Within ML-r2SCAN+rVV10 with HSE06 band edges, the Al (111)–CaTiO$_{3}$ (100) interface is found to have an n-type Schottky barrier height of 0.02 eV. Within ML-DFT (r2SCAN), La$_{3}$Al$_{4}$Ga$_{2}$Cu$_{9}$Ni$_{18}$ [Amm2] is found to have a ΔE$_{f}$ of -0.30 eV/atom. CaZn3As4 [Immm] was studied in ML-DFT (r2SCAN), where its bulk elastic modulus equals 63 GPa. Co$_{6}$ZrPt [Pmma] was studied in ML-DFT (r2SCAN), where its G equals 72 GPa.